Surrogate-model predictions

CuAu-I ordered InGaAs2, nearest-neighbour configuration of substitutional Li on the Ga site and the Ge-on-Ga substitution, an ordered alloy by ML-estimated HSE06 -> fixed-charge binding energy (q = -1) 0.56 eV
monoclinic HfO2 [P21/c], nearest-neighbor pair of a vacant Hf site and Al substituting for Hf by ML-estimated HSE06 -> binding energy of the -5 complex -0.01 eV
4H-SiC, complex of substitutional As on the Si site and Na at an interstitial site at nearest-neighbour separation by ML-HSE06 -> association energy for As_Si(+1) + Na_i(+1) + 2 e⁻ → As_Si–Na_i(0) 0.35 eV
wurtzite AlN [P63mc], Sn substituting for Al beside a Mo atom occupying an Al site by estimated HSE06 -> binding energy of the complex formed via Mo_Al(+2) + Sn_Al(+1) → Mo_Al–Sn_Al(+3) -1.01 eV
wurtzite BeO, complex of Cd in place of one Be atom and substitutional Mg on the Be sublattice by ML-HSE06 -> binding energy with the Fermi level at the valence band's top -0.2 eV
HfZrO4 [Pc], Ga occupying one Hf site in the first coordination shell of Ag substituting for Hf, an ordered alloy by ML-predicted HSE06 -> binding energy (positive if they attract) (Ag_Hf(-2) + Ga_Hf(-1) → Ag_Hf–Ga_Hf(-3)) 0.11 eV
bixbyite In2O3, N replacing an O atom paired with S on the O site by surrogate HSE06 -> binding energy associated with N_O(+3) + S_O(+2) → N_O–S_O(+5) -0.35 eV
zinc-blende GaP [F-43m], complex of N at a P site and a F interstitial by ML-HSE06 -> neutral-state association energy 0.47 eV
germanium, nearest-neighbor pair of a Li_i interstitial and a Cr atom at an interstitial site by ML-predicted HSE06 -> binding energy for all-neutral constituents 0.41 eV
wurtzite GaN, Sr occupying one Ga site adjacent to the Li interstitial by estimated HSE06 -> binding energy (positive if they attract) (Sr_Ga(-1) + Li_i(+1) → Sr_Ga–Li_i(0)) 0.66 eV
zircon-type ZrSiO4, Ag_Si-Hf_Si pair by ML-estimated HSE06 -> binding energy (positive if they attract) (Ag_Si(-2) + Hf_Si(0) → Ag_Si–Hf_Si(-2)) 0.17 eV
β-Ga2O3, interstitial Ni atom as a nearest neighbour of the Y-on-Ga substitution by ML-estimated HSE06 -> energy lowering upon pairing, Y_Ga(0) + Ni_i(+1) → Y_Ga–Ni_i(+1) 0.03 eV